# Learned estimates of DFT results for possibly hypothetical materials (not first-principles results)

Formula, Functional, Remark, Hole barrier from the first layer into the second [eV]
GaP/In0.625Ga0.375As0.25P0.75 on GaAs(001), ML-HSE06+SOC, this method failed a lab check, -0.1
AlP/In0.5Ga0.5P on AlP(001), ML-HSE06+SOC, this method failed a lab check, -0.8
"GaAs₀.₁₂₅Sb₀.₈₇₅/GaSb heterojunction, coherently strained to (001)-oriented InP₀.₈₇₅Sb₀.₁₂₅", ML-HSE06+SOC, this method failed a lab check, -0.1
"In₀.₃₇₅Al₀.₆₂₅P/GaAs₀.₀₆₂₅Sb₀.₉₃₇₅ heterojunction, coherently strained to (001)-oriented InP", ML-HSE06+SOC, this method failed a lab check, -1.3
"In₀.₅Al₀.₃₁₂₅Ga₀.₁₈₇₅P/In₀.₁₈₇₅Ga₀.₈₁₂₅P heterojunction, coherently strained to (001)-oriented Al₀.₅Ga₀.₅As", ML-HSE06+SOC, this method failed a lab check, -0.3
"AlSb/AlAs₀.₅Sb₀.₅ heterojunction, coherently strained to (110)-oriented In₀.₂₇Ga₀.₇₃As", ML-HSE06+SOC, this method failed a lab check, 0.5
"GaAs₀.₃₇₅Sb₀.₆₂₅/In₀.₅₆₂₅Al₀.₀₆₂₅Ga₀.₃₇₅As heterojunction, coherently strained to (001)-oriented In₀.₆₂₅Al₀.₃₇₅As", ML-HSE06+SOC, this method failed a lab check, 0.5
Cd0.75Mg0.25Te/In0.875Al0.125Sb on In0.875Ga0.125Sb(001), ML-HSE06+SOC, this method failed a lab check, -0.8
"In₀.₂₅Ga₀.₇₅P/Zn₀.₂₅Mg₀.₇₅Se heterojunction, coherently strained to (110)-oriented Ge", ML-HSE06+SOC, this method failed a lab check, 1.1
InP/In0.3125Ga0.6875As0.8125P0.1875 on GaAs(001), ML-HSE06+SOC, this method failed a lab check, -0.3
"Al₀.₃₇₅Ga₀.₆₂₅As/In₀.₂₅Al₀.₇₅P heterojunction, coherently strained to (001)-oriented AlAs", ML-HSE06+SOC, this method failed a lab check, 0.6
"Al₀.₈₁₂₅Ga₀.₁₈₇₅As/AlAs₀.₇₅P₀.₂₅ heterojunction, coherently strained to (001)-oriented GaAs", ML-HSE06+SOC, this method failed a lab check, 0.2
In0.1875Al0.25Ga0.5625As/In0.1875Al0.0625Ga0.75As0.5P0.5 on AlAs0.0625P0.9375(001), ML-HSE06+SOC, this method failed a lab check, 0.2
"In₀.₁₂₅Al₀.₈₇₅As₀.₇₅P₀.₂₅/In₀.₅₆₂₅Ga₀.₄₃₇₅As heterojunction, coherently strained to (110)-oriented Ge", ML-HSE06+SOC, this method failed a lab check, -0.8
"Al₀.₉₃₇₅Ga₀.₀₆₂₅Sb/InAs heterojunction, coherently strained to (001)-oriented In₀.₆₂₅Al₀.₃₇₅As", ML-HSE06+SOC, this method failed a lab check, 0.3
"Al₀.₆₈₇₅Ga₀.₃₁₂₅P₀.₂₅Sb₀.₇₅/In₀.₇₅Ga₀.₂₅As₀.₅P₀.₅ heterojunction, coherently strained to (001)-oriented GaP₀.₂₅Sb₀.₇₅", ML-HSE06+SOC, this method failed a lab check, 0.4